Machine-learning estimates for real and hypothetical materials (not simulated directly)

crystal; symmetry; system; theory; result
triclinic Br3H4NZn; P1, #1; (011) surface, from the bulk band edges; ML-DFT-r2SCAN; valence band maximum below the vacuum level 7.05 eV
orthorhombic CN3Ta; Pmn2_1, #31; -; ML-r2SCAN+rVV10; effective mass of electrons 0.69 mₑ
tetragonal Ni2YZn2; I4/mmm, #139; (107) surface; ML-DFT-r2SCAN; vacuum work function 3.87 eV
BeZn4S5; I-4; (120) surface; ML-DFT-r2SCAN; valence band maximum below the vacuum level 6.41 eV